Task: estimate the ML-HSE06 with spin–orbit coupling result for the In0.8125Al0.1875As0.4375Sb0.5625/In0.4375Al0.5625Sb interface (substrate: In0.25Al0.75Sb(001)) (remark: this method failed a lab check).
Answer: band offset VBM(first layer) − VBM(second layer) -0.06 eV

Task: estimate the ML-HSE06 with spin–orbit coupling result for the Si0.375Ge0.625/Si0.09375Ge0.90625 interface (substrate: Ge(110)) (remark: this method failed a lab check).
Answer: band offset VBM(first layer) − VBM(second layer) -0.18 eV

Q: What does ML-HSE06 with spin–orbit coupling give for the Si0.15625Ge0.84375/Si0.375Ge0.625 interface (substrate: Si0.25Ge0.75(001)) (remark: this method failed a lab check)?
A: The band offset VBM(first layer) − VBM(second layer) is 0.18 eV.

Q: What does ML-HSE06 with spin–orbit coupling give for the Al0.8125Ga0.1875Sb/In0.125Al0.0625Ga0.8125As0.0625Sb0.9375 interface (substrate: InAs(001)) (remark: this method failed a lab check)?
A: The band offset VBM(first layer) − VBM(second layer) is -0.33 eV.

Q: What does ML-HSE06 with spin–orbit coupling give for the MgS0.3125Te0.6875/Hg0.3125Mg0.6875Se interface (substrate: MgSe0.1875Te0.8125(110)) (remark: this method failed a lab check)?
A: The band offset VBM(first layer) − VBM(second layer) is 0.17 eV.

Task: estimate the ML-HSE06 with spin–orbit coupling result for the In0.4375Ga0.5625As0.625P0.375/AlAs0.9375Sb0.0625 interface (substrate: In0.3125Al0.6875As(001)) (remark: this method failed a lab check).
Answer: band offset VBM(first layer) − VBM(second layer) 0.25 eV

Q: What does ML-HSE06 with spin–orbit coupling give for the In0.25Ga0.75Sb/GaSb interface (substrate: In0.9375Ga0.0625As(110)) (remark: this method failed a lab check)?
A: The band offset VBM(first layer) − VBM(second layer) is 0.11 eV.

Task: estimate the ML-HSE06 with spin–orbit coupling result for the InP/In0.1875Al0.3125Ga0.5As interface (substrate: GaAs(001)) (remark: this method failed a lab check).
Answer: band offset VBM(first layer) − VBM(second layer) -0.21 eV

Task: estimate the ML-HSE06 with spin–orbit coupling result for the In0.1875Ga0.8125Sb/In0.375Al0.3125Ga0.3125Sb interface (substrate: GaSb(110)) (remark: this method failed a lab check).
Answer: band offset VBM(first layer) − VBM(second layer) 0.06 eV

Q: What does ML-HSE06 with spin–orbit coupling give for the In0.5Al0.125Ga0.375As/GaAs0.5Sb0.5 interface (substrate: In0.375Al0.625As(110)) (remark: this method failed a lab check)?
A: The band offset VBM(first layer) − VBM(second layer) is -0.47 eV.

Q: What does ML-HSE06 with spin–orbit coupling give for the In0.1875Ga0.8125P0.8125Sb0.1875/ZnS0.25Se0.75 interface (substrate: Ge(110)) (remark: this method failed a lab check)?
A: The band offset VBM(first layer) − VBM(second layer) is 0.98 eV.

Q: What does ML-HSE06 with spin–orbit coupling give for the AlAs0.125Sb0.875/In0.6875Ga0.3125As interface (substrate: InP(001)) (remark: this method failed a lab check)?
A: The band offset VBM(first layer) − VBM(second layer) is 0.31 eV.

Q: What does ML-HSE06 with spin–orbit coupling give for Si0.09375Ge0.90625/ZnS0.6875Se0.3125 on GaAs(001) (remark: this method failed a lab check)?
A: The band offset VBM(first layer) − VBM(second layer) is 1.71 eV.

Q: What does ML-HSE06 with spin–orbit coupling give for the InP/AlAs interface (substrate: InP(110)) (remark: this method failed a lab check)?
A: The band offset VBM(first layer) − VBM(second layer) is -0.06 eV.

Task: estimate the ML-HSE06 with spin–orbit coupling result for Al0.8125Ga0.1875P0.375Sb0.625/Al0.0625Ga0.9375As0.375Sb0.625 on InP(110) (remark: this method failed a lab check).
Answer: band offset VBM(first layer) − VBM(second layer) -0.46 eV

Task: estimate the ML-HSE06 with spin–orbit coupling result for the GaP0.375Sb0.625/AlAs0.875P0.125 interface (substrate: GaSb(001)) (remark: this method failed a lab check).
Answer: band offset VBM(first layer) − VBM(second layer) 0.71 eV

Task: estimate the ML-HSE06 with spin–orbit coupling result for the GaSb/GaAs0.3125Sb0.6875 interface (substrate: InP(001)) (remark: this method failed a lab check).
Answer: band offset VBM(first layer) − VBM(second layer) 0.27 eV

Q: What does ML-HSE06 with spin–orbit coupling give for the Si0.125Ge0.875/Si0.96875Ge0.03125 interface (substrate: Si0.5Ge0.5(001)) (remark: this method failed a lab check)?
A: The band offset VBM(first layer) − VBM(second layer) is 0.65 eV.

Task: estimate the ML-HSE06 with spin–orbit coupling result for the Al0.5Ga0.5P/GaAs interface (substrate: GaAs(001)) (remark: this method failed a lab check).
Answer: band offset VBM(first layer) − VBM(second layer) -0.61 eV

Q: What does ML-HSE06 with spin–orbit coupling give for GaSb/AlAs0.375Sb0.625 on InP(001) (remark: this method failed a lab check)?
A: The band offset VBM(first layer) − VBM(second layer) is 0.79 eV.

Q: What does ML-HSE06 with spin–orbit coupling give for the Al0.875Ga0.125Sb/In0.9375Al0.0625As0.6875Sb0.3125 interface (substrate: In0.375Al0.625As(001)) (remark: this method failed a lab check)?
A: The band offset VBM(first layer) − VBM(second layer) is -0.01 eV.

Q: What does ML-HSE06 with spin–orbit coupling give for GaAs0.3125Sb0.6875/InSb on InP(001) (remark: this method failed a lab check)?
A: The band offset VBM(first layer) − VBM(second layer) is -0.57 eV.

Q: What does ML-HSE06 with spin–orbit coupling give for the AlAs/Al0.6875Ga0.3125Sb interface (substrate: GaSb(110)) (remark: this method failed a lab check)?
A: The band offset VBM(first layer) − VBM(second layer) is -0.63 eV.

Task: estimate the ML-HSE06 with spin–orbit coupling result for the Al0.625Ga0.375As0.3125P0.6875/AlAs interface (substrate: GaAs(001)) (remark: this method failed a lab check).
Answer: band offset VBM(first layer) − VBM(second layer) 0.01 eV

Q: What does ML-HSE06 with spin–orbit coupling give for the In0.8125Al0.1875Sb/In0.875Al0.125Sb interface (substrate: InSb(110)) (remark: this method failed a lab check)?
A: The band offset VBM(first layer) − VBM(second layer) is -0.01 eV.

Q: What does ML-HSE06 with spin–orbit coupling give for the Al0.75Ga0.25As0.25Sb0.75/In0.75Al0.25As0.875Sb0.125 interface (substrate: GaSb(001)) (remark: this method failed a lab check)?
A: The band offset VBM(first layer) − VBM(second layer) is 0.17 eV.

Task: estimate the ML-HSE06 with spin–orbit coupling result for the InAs0.875Sb0.125/MgSe0.625Te0.375 interface (substrate: Cd0.3125Mg0.6875Se0.5Te0.5(001)) (remark: this method failed a lab check).
Answer: band offset VBM(first layer) − VBM(second layer) 1.19 eV

Q: What does ML-HSE06 with spin–orbit coupling give for the In0.875Ga0.125As/In0.5Al0.5P interface (substrate: GaAs(001)) (remark: this method failed a lab check)?
A: The band offset VBM(first layer) − VBM(second layer) is 1.04 eV.

Q: What does ML-HSE06 with spin–orbit coupling give for the In0.375Ga0.625As/In0.6875Al0.3125P interface (substrate: InP(001)) (remark: this method failed a lab check)?
A: The band offset VBM(first layer) − VBM(second layer) is 0.53 eV.

Q: What does ML-HSE06 with spin–orbit coupling give for the Si0.65625Ge0.21875Ga0.125/Al0.625Ga0.375As interface (substrate: InP(001)) (remark: this method failed a lab check)?
A: The band offset VBM(first layer) − VBM(second layer) is 0.44 eV.

Q: What does ML-HSE06 with spin–orbit coupling give for In0.5Al0.1875Ga0.3125As/In0.25Al0.75As0.25P0.75 on Si0.03Ge0.97(001) (remark: this method failed a lab check)?
A: The band offset VBM(first layer) − VBM(second layer) is 0.75 eV.

Q: What does ML-HSE06 with spin–orbit coupling give for the GaSb/CdS0.5Se0.3125Te0.1875 interface (substrate: Ge(110)) (remark: this method failed a lab check)?
A: The band offset VBM(first layer) − VBM(second layer) is 1.57 eV.